Estimates for ideal, clean interfaces

{"formula": "film of Ce(001) on Ti-terminated 211 MAX-structured Ti2AlC(0001)", "xc": "ML-predicted r2SCAN+rVV10", "remark": "this method has passed no lab check, and failed one on pairs that react", "work of separation [J/m²]": 2.9}
{"formula": "film of P4/mmm MnPt(110) on Fm-3m PaN(111)", "xc": "ML-predicted r2SCAN+rVV10", "work of separation [J/m²]": 3.5}
{"formula": "film of P63/mmc Ti(0001) on Cmc21 Rb2Se3(110)", "xc": "ML-predicted r2SCAN+rVV10", "remark": "this method failed a lab check: work of separation", "work of separation [J/m²]": 2.2}
{"formula": "film of Fm-3m RbI(110) on P-3m1 MgI2(0001)", "xc": "ML-predicted r2SCAN+rVV10", "work of separation [J/m²]": 0.2}
{"formula": "Fm-3m Ir(110) on Fm-3m Li3Sb(110)", "xc": "ML-predicted r2SCAN+rVV10", "remark": "this method failed a lab check: work of separation", "work of separation [J/m²]": 3}
{"formula": "P-3m1 ZrS2(0001) on I-4 BPO4(100)", "xc": "ML-predicted r2SCAN+rVV10", "work of separation [J/m²]": 0.2}
{"formula": "film of P-6m2 WC(10-10) on R-3m TlBiS2(01-12)", "xc": "ML-predicted r2SCAN+rVV10", "remark": "this method failed a lab check: work of separation", "work of separation [J/m²]": 1.1}
{"formula": "film of P-3m1 TiTe2(0001) on I4/mmm MoSi2(110)", "xc": "ML-predicted r2SCAN+rVV10", "work of separation [J/m²]": 1}
{"formula": "film of P63/mcm Ti5Si3(0001) on I41/a CaZnF4(112)", "xc": "ML-predicted r2SCAN+rVV10", "remark": "this method failed a lab check: work of separation", "work of separation [J/m²]": 1.6}
{"formula": "film of Fm-3m Ir2P(100) on Cmc21 Bi2GeO5(100)", "xc": "ML-predicted r2SCAN+rVV10", "remark": "this method failed a lab check: work of separation", "work of separation [J/m²]": 2}
{"formula": "film of P63/mmc Dy(0001) on P63/mmc MnTe(0001)", "xc": "ML-predicted r2SCAN+rVV10", "remark": "this method failed a lab check: work of separation", "work of separation [J/m²]": 1.7}
{"formula": "Au(111) on YB6(111) (calcium hexaboride structure)", "xc": "ML-predicted r2SCAN+rVV10", "remark": "this method has passed no lab check, and failed one on pairs that react", "work of separation [J/m²]": 1.5}
{"formula": "film of R-3m PdCoO2(01-15) on C2/m SrBi2O4(100)", "xc": "ML-predicted r2SCAN+rVV10", "remark": "this method failed a lab check: work of separation", "work of separation [J/m²]": 0.8}
{"formula": "film of Pm-3m TbMg(110) on Fm-3m NaCl(100)", "xc": "ML-predicted r2SCAN+rVV10", "remark": "this method failed a lab check: work of separation", "work of separation [J/m²]": 0.3}
{"formula": "Fm-3m AgBr(100) on Pm-3m UO3(100)", "xc": "ML-predicted r2SCAN+rVV10", "work of separation [J/m²]": 0.5}
{"formula": "P-62m Pt2Ge(10-10) on P63/mmc Hf(10-11)", "xc": "ML-predicted r2SCAN+rVV10", "work of separation [J/m²]": 4.8}
{"formula": "Pnma Ni3B(010) on P63/mmc Ti(0001)", "xc": "ML-predicted r2SCAN+rVV10", "work of separation [J/m²]": 5.8}
{"formula": "film of P4/mmm TiAl(110) on Pm-3m CsCl(110)", "xc": "ML-predicted r2SCAN+rVV10", "remark": "this method failed a lab check: work of separation", "work of separation [J/m²]": 0.4}
{"formula": "film of Cmcm ZrSi(010) on P-3m1 Sb2Te(0001)", "xc": "ML-predicted r2SCAN+rVV10", "work of separation [J/m²]": 0.9}
{"formula": "film of Pm-3m LuMg(100) on Fd-3m LaRh2(100)", "xc": "ML-predicted r2SCAN+rVV10", "work of separation [J/m²]": 3.8}
{"formula": "Pm-3m YbIn(111) on R-3m Bi(0001)", "xc": "ML-predicted r2SCAN+rVV10", "work of separation [J/m²]": 1.1}
{"formula": "film of Pm-3m HoTl(110) on Fd-3m HfW2(111)", "xc": "ML-predicted r2SCAN+rVV10", "work of separation [J/m²]": 3.6}
{"formula": "film of Im-3m Mo(110) on I-42d ZnSnP2(110)", "xc": "ML-predicted r2SCAN+rVV10", "remark": "this method failed a lab check: work of separation", "work of separation [J/m²]": 3}
{"formula": "film of CuAu(101) on C40-structured VSi2(0001)", "xc": "ML-predicted r2SCAN+rVV10", "remark": "this method has passed no lab check, and failed one on pairs that react", "work of separation [J/m²]": 2.9}
{"formula": "film of Fm-3m LuS(100) on Fm-3m Ir(111)", "xc": "ML-predicted r2SCAN+rVV10", "work of separation [J/m²]": 3.3}
{"formula": "film of Pm-3m TiIr3(111) on Im-3m Ta(111)", "xc": "ML-predicted r2SCAN+rVV10", "work of separation [J/m²]": 5}
{"formula": "P4/mmm TiAlN2(001) [rock salt (100)] on R-3m B6P(10-11)", "xc": "ML-predicted r2SCAN+rVV10", "remark": "this method failed a lab check: work of separation", "work of separation [J/m²]": 2.4}
{"formula": "film of P63/mcm Hf5Ge3(10-11) on P63/mmc Mo2GaC(0001)", "xc": "ML-predicted r2SCAN+rVV10", "work of separation [J/m²]": 4.2}
{"formula": "film of I-43d Y2C3(100) on I4/mmm Ba2SnO4(001)", "xc": "ML-predicted r2SCAN+rVV10", "remark": "this method failed a lab check: work of separation", "work of separation [J/m²]": 1.1}
{"formula": "film of P63/mmc Ta2AlC(0001) on R-3m RbHoS2(11-20)", "xc": "ML-predicted r2SCAN+rVV10", "remark": "this method failed a lab check: work of separation", "work of separation [J/m²]": 1.8}
{"formula": "film of Fm-3m Al(111) on P42/nmc Nb4O5(100)", "xc": "ML-predicted r2SCAN+rVV10", "work of separation [J/m²]": 2.7}
{"formula": "film of P4/mmm TiAl(110) on Pa-3 RuTe2(100)", "xc": "ML-predicted r2SCAN+rVV10", "remark": "this method failed a lab check: work of separation", "work of separation [J/m²]": 2}